| compound | symmetry | system | method | result |
|---|---|---|---|---|
| Hf6MoSb2 | #189 | (11-20) surface plane | ML-RPBE | RPBE ΔE_ads(*H) -1.08 eV |
| Ba3GeO | #221 | (110) surface plane | ML-RPBE | RPBE ΔE_ads(*C) 3.53 eV |
| La5Ru2Bi | I4/mcm | (100) surface | ML-RPBE | E_ads of OH (RPBE) -2.04 eV |
| Ba2HgO2Cl2 | #11 | (001) surface plane | an ML model of the study of adsorption in HSE06+D4 (starting from r2SCAN's structures) | F adsorption energy (HSE06+D4) 1.52 eV |
| KTiZn11Au9 | #12 | (10-1) surface plane | ML-r2SCAN meta-GGA | CO adsorption energy (r2SCAN) -1.12 eV |
| MnPd2 | #191 | (10-11) surface plane | an ML model of the study of adsorption in HSE06+D4 (starting from r2SCAN's structures) | S adsorption energy (HSE06+D4) -1.86 eV |
| TiPtZn2 | Cmcm | (010) surface | ML-r2SCAN meta-GGA | E_ads(C) from r2SCAN 3.10 eV |
| LiGa3Si | #63 | (001) surface plane | ML-RPBE | RPBE ΔE_ads(*O) -0.41 eV |
| Sm2GaGe | #11 | (10-1) surface plane | an ML model of the study of adsorption in HSE06+D4 (starting from r2SCAN's structures) | N adsorption energy (HSE06+D4) -0.88 eV |
| In4SiSnTe2 | #131 | (221) surface plane | an ML model of the study of adsorption in HSE06 (starting from r2SCAN's structures) | H adsorption energy (HSE06) -0.21 eV |
| Pd8PtTe2 | #12 | (001) surface plane | ML-r2SCAN meta-GGA | E_ads(S) from r2SCAN -1.14 eV |
| Y4Ge4TeSe3 | #58 | (010) surface plane | an ML model of the study of adsorption in HSE06+D4 (starting from r2SCAN+rVV10's structures) | ΔE_ads(CO) at the HSE06-D4 level -0.50 eV |
| La2Pd4Ga3 | #64 | (110) surface plane | ML-RPBE | RPBE ΔE_ads(*S) -2.14 eV |
| La6Cu8Si9Pt4W3 | #6 | (100) surface plane | ML-RPBE | RPBE ΔE_ads(*O) -1.64 eV |
| InPO3 | #167 | (10-14) surface plane | ML-RPBE | RPBE ΔE_ads(*O) 1.61 eV |
| Co3Rh3Al2 | P4/mmm | (001) surface | ML-RPBE | RPBE ΔE_ads(*H) -0.34 eV |
| Re7NiSi8 | #146 | (2-1-13) surface plane | ML-RPBE | RPBE ΔE_ads(*O) -0.62 eV |
| BaPdSb | #109 | (112) surface plane | ML-RPBE | RPBE ΔE_ads(*H) -0.14 eV |
| LiCo4P12 | Im-3 | (110) surface | ML-RPBE | RPBE ΔE_ads(*N) 0.45 eV |
| Li7FeN4 | #11 | (100) surface plane | ML-RPBE | RPBE ΔE_ads(*C) 3.19 eV |
| KIrHg3 | Cmcm | (001) surface | ML-r2SCAN meta-GGA | OOH adsorption energy (r2SCAN) 3.30 eV |
| Ca2Ir4GeSi3 | #166 | (10-14) surface plane | ML-r2SCAN meta-GGA | NH3 adsorption energy (r2SCAN) -1.11 eV |
| Pd2Cu4Au3 | #12 | (100) surface plane | ML-BEEF-vdW, on RPBE's structures | OH adsorption energy (BEEF-vdW) 0.48 eV |
| MoSbB | #63 | (010) surface plane | an ML model of the study of adsorption in HSE06+D4 (starting from r2SCAN's structures) | F adsorption energy (HSE06+D4) 0.49 eV |
| V2Co9Re2Si3Ni2 | P-1 | (110) surface | ML-r2SCAN meta-GGA | E_ads(H) from r2SCAN -0.87 eV |
| ZrTi24ReBi3P | #8 | (100) surface plane | ML-RPBE | RPBE ΔE_ads(*O) -3.21 eV |
| TiVMnCo | #99 | (110) surface plane | ML-r2SCAN meta-GGA | E_ads(H) from r2SCAN -1.03 eV |
| NiRu3Ga3 | #62 | (013) surface plane | an ML model of the study of adsorption in HSE06+D4 (starting from r2SCAN+rVV10's structures) | H adsorption energy (HSE06+D4) -0.87 eV |
| Co2B6Mo6Rh9 | #38 | (010) surface plane | an ML model of the study of adsorption in HSE06 (starting from r2SCAN+rVV10's structures) | adsorption energy E_ads of CO calculated with the HSE06 hybrid functional -2.08 eV |
| ZnMn2S4 | #227 | (110) surface plane | ML-RPBE | RPBE ΔE_ads(*H) -0.14 eV |
| SbAs3Te6 | R3m | (11-20) surface | an ML model of the study of adsorption in HSE06 (starting from r2SCAN's structures) | F adsorption energy (HSE06) 0.18 eV |
| MnHf4Ga5 | #2 | (001) surface plane | ML-r2SCAN meta-GGA | E_ads(F) from r2SCAN -1.93 eV |